Neural-network predictions for real and hypothetical materials (not first-principles results).

ML-r2SCAN+rVV10 gives Ge6SiO8 (F-43m) an incompressibility of 45.8 GPa.